Surrogate-model predictions

cubic Cu3Au(110) covered by tetragonal CoPt(100) by surrogate r2SCAN+rVV10 -> work of separation 4.34 J/m²
cubic SrTiO3(100) covered by cubic CdTe(110) by surrogate r2SCAN+rVV10 -> work of separation 0.41 J/m²